Formula  Symmetry  System  Functional  Remark  Result
triclinic Au27N50  P1, no. 1  (110) surface  ML-RPBE  -  ΔE_H (RPBE) -0.7 eV
KYZnH6  F-43m  -  ML-DFT-r2SCAN  -  electron effective mass m* 0.5 m₀
monoclinic HfAu4Sb  P2, no. 3  -  ML-DFT-r2SCAN  -  bare plasma frequency ωpl 3.6 eV
orthorhombic Zn3P4Pd2S5  Aea2, no. 41  S interstitial migration, path: the easiest  ML-r²SCAN+rVV10 on a learned potential's paths  -  Em 0.8 eV
monoclinic Be3Ti3B2N8  Pc, no. 7  Ni at an interstitial site  an ML model of the study of a defect (r²SCAN, against HSE06's band edges)  further charges may be stable  defect formation energy (DFE) with EF at the center of the band gap, under defect-favoring growth conditions 2.9 eV
cubic LiBr(100) grown on fluorite CaF2(110), fit 3  -  -  ML-r²SCAN+rVV10 with HSE06 band edges  -  Ev(film) - Ev(substrate) 3.5 eV
monoclinic ScPaCl6  C2/m, no. 12  -  ML-r²SCAN+rVV10  -  hole effective mass mp* 6 m₀
trigonal CaMg2Sb2(0001) grown on trigonal HfS2(0001), fit 2  -  -  ML-r²SCAN+rVV10 with HSE06 band edges  -  Ev(film) - Ev(substrate) 1.7 eV
Ca5Y3Mn2VS12  Pm  -  ML-DFT-r2SCAN  -  room-temperature resistivity 97 μΩ·cm
orthorhombic MoV5F6  Cmmm, no. 65  -  ML-DFT-r2SCAN  -  bare plasma frequency ωpl 2.4 eV
MgIr2 on diamond(110)  -  -  ML-r²SCAN with HSE06 band edges  this method failed a lab check  electron injection barrier 4.2 eV
amorphous Nb13.9Lu10.8W10.1O33.3N32  -  -  ML-DFT-r2SCAN  a learned potential made the glass  ε(0) 22
LaC2 on top of 6H-SiC(0001)  -  -  ML-DFT-r2SCAN  -  specific interfacial energy 1.7 J/m^2
amorphous Si22.8Hf8.3Nb2O67  -  -  ML-DFT-r2SCAN  a learned potential made the glass  ε(0) 6.4
monoclinic Cu2AgAu6  C2/m, no. 12  (100) surface  ML-DFT-r2SCAN  -  work function Φ 4.8 eV
amorphous Si2Tb2O7 on Ge7Sn  -  -  ML-r²SCAN with hybrid band edges  a learned potential made the glass; this method failed a lab check; 4f levels left out  conduction band offset (CBO, the insulator minus the semiconductor) 3.8 eV